Surrogate-model predictions

Formula, Space group, Case, Functional, Remark, Result
α-Al2O3, R-3c, Sc on the Al site paired with a Sn atom occupying an Al site, surrogate HSE06, -, fixed-charge binding energy (q = -2) 0.56 eV
polar orthorhombic HfO2, Pca21, single Li interstitial adjacent to C occupying one O site, estimated HSE06, -, "complex binding energy, C_O(+2) + Li_i(+1) → C_O–Li_i(+3) 0.02 eV"
silicon, -, interstitial Cr atom as a nearest neighbour of Ni at an interstitial site, ML-HSE06, shallow levels aren't counted, transition level for +1/0 relative to the VBM 1.06 eV
β-Ga2O3, C2/m, Li at a site normally held by Ga and In occupying one Ga site on neighbouring sites, surrogate HSE06, -, binding energy evaluated at the conduction band's bottom 0.04 eV